Estimated by a model fitted to DFT

Within estimated r²SCAN+rVV10, a film of Cr3Si(110) [Pm-3n] on NbAu2(10-10) [P6/mmm] is found to have an ideal work of separation (W_sep) of 5.27 J/m². a film of BaTiO3(110) [P4mm] on PbZrO3(001) [Pbam] was studied in estimated r²SCAN+rVV10, where its ideal work of separation (W_sep) equals 1.27 J/m². Within estimated r²SCAN+rVV10, a film of InGaAs2(100) [P-4m2] [zincblende (110)] on CsBr(110) [Pm-3m] is found to have an ideal work of separation (W_sep) of 0.38 J/m². a film of LiPd(10-10) [P-6m2] on AlSb(100) [F-43m] was studied in estimated r²SCAN+rVV10 (remark: this method failed a lab check: work of separation), where its ideal work of separation (W_sep) equals 2.14 J/m².